Machine-learning estimates, not calculations

| Formula | Space group | Case | Method | Remark | Result |
|---|---|---|---|---|---|
| CuAu-I ordered In0.5Ga0.5As | No. 115 | (Mg_In–V_Ga) defect complex, an ordered alloy | ML-HSE06 hybrid DFT | shallow levels aren't counted | (2-/3-) charge transition level above the VBM 0.61 eV |
| zincblende indium phosphide | No. 216 | (Be_In–Ni_i) defect complex | surrogate HSE06 hybrid DFT | shallow levels aren't counted | (0/-) charge transition level above the VBM 0.77 eV |
| c-silicon | - | substitutional lutetium atom next to a vanadium interstitial defect | surrogate HSE06 hybrid DFT | shallow levels aren't counted | (+/0) charge transition level above the VBM 0.74 eV |
| ceria (CeO2) | - | (Mg_Ce–Nb_Ce) defect complex | estimated HSE06 hybrid DFT | shallow levels aren't counted | (+/-) charge transition level above the VBM 1.06 eV |
| tungstenite (tungsten disulfide) | No. 194 | (Be_W–La_W) defect complex | surrogate HSE06 hybrid DFT | shallow levels aren't counted | (0/-) charge transition level above the VBM 0.46 eV |
| argutite (germanium dioxide) | - | (C_O–Sn_Ge) defect complex | surrogate HSE06 hybrid DFT | shallow levels aren't counted | (4+/2+) charge transition level above the VBM 1.41 eV |
| α-quartz SiO2 | P3221 | Fe on Si's site next to Mg on Si's site | ML-estimated HSE06 hybrid DFT | shallow levels aren't counted | (2-/3-) charge transition level above the VBM 5.04 eV |
| m-hafnium oxide | - | (Ta_Hf–Be_i) defect complex | ML-predicted HSE06 hybrid DFT | shallow levels aren't counted | (3+/+) charge transition level above the VBM 3.97 eV |
| cuprous oxide | No. 224 | (Co_i–Cr_i) defect complex | estimated HSE06 hybrid DFT | shallow levels aren't counted | (2+/+) charge transition level above the VBM 0.62 eV |
| α-alumina | - | (Ni_Al–Se_O) defect complex | estimated HSE06 hybrid DFT | shallow levels aren't counted | (-/2-) charge transition level above the VBM 6.56 eV |
| rhombohedral perovskite lanthanum aluminate | - | (Ba_Al–P_La) defect complex | ML-predicted HSE06 hybrid DFT | shallow levels aren't counted | (-/3-) charge transition level above the VBM 4.3 eV |
| h-BN | P63/mmc | Mn on B's site next to Sc on B's site | ML-HSE06 hybrid DFT | shallow levels aren't counted | (0/-) charge transition level above the VBM 3.26 eV |
| 3C-silicon carbide | No. 216 | (Cl_C–V_C) defect complex | ML-estimated HSE06 hybrid DFT | shallow levels aren't counted | (3+/2+) charge transition level above the VBM 1.03 eV |
| α-germanium | - | (Zn_Ge–Zn_Ge) defect complex | ML-predicted HSE06 hybrid DFT | shallow levels aren't counted | (-/2-) charge transition level above the VBM 0.15 eV |
| C | Fd-3m | Al on C's site next to Ba on C's site | estimated HSE06 hybrid DFT | shallow levels aren't counted | (2+/+) charge transition level above the VBM 0.25 eV |
| ordered Hf0.5Zr0.5O2 | No. 7 | (F_i–N_i) defect complex, an ordered alloy | ML-predicted HSE06 hybrid DFT | shallow levels aren't counted | (2+/+) charge transition level above the VBM 1.53 eV |
| wurtzite zinc oxide | No. 186 | (Fe_Zn–Zr_Zn) defect complex | estimated HSE06 hybrid DFT | shallow levels aren't counted | (3+/2+) charge transition level above the VBM 0.82 eV |
| cubic yttrium oxide | - | (Zn_Y–V_O) defect complex | ML-HSE06 hybrid DFT | shallow levels aren't counted | (-/2-) charge transition level above the VBM 5.16 eV |
| zincblende zinc selenide | No. 216 | (F_Se–Y_Zn) defect complex | surrogate HSE06 hybrid DFT | shallow levels aren't counted | (2+/0) charge transition level above the VBM 1.7 eV |
| B1 magnesium oxide | - | (In_Mg–Zn_Mg) defect complex | ML-predicted HSE06 hybrid DFT | shallow levels aren't counted | (+/0) charge transition level above the VBM 5.9 eV |
| wurtzite gallium nitride | No. 186 | (Cd_Ga–Cr_i) defect complex | surrogate HSE06 hybrid DFT | shallow levels aren't counted | (2+/+) charge transition level above the VBM 1.14 eV |
| sphalerite-type cadmium telluride | - | (Ag_Cd–C_Te) defect complex | ML-predicted HSE06 hybrid DFT | shallow levels aren't counted | (2-/3-) charge transition level above the VBM 0.97 eV |
| β-silicon nitride | No. 176 | (Al_Si–Al_Si) defect complex | surrogate HSE06 hybrid DFT | shallow levels aren't counted | (+/0) charge transition level above the VBM 0.02 eV |
| InGaZnO4 | P2/m | Li on Zn's site next to Lu on Ga's site, an ordered alloy | ML-HSE06 hybrid DFT | shallow levels aren't counted | (0/-) charge transition level above the VBM 0.67 eV |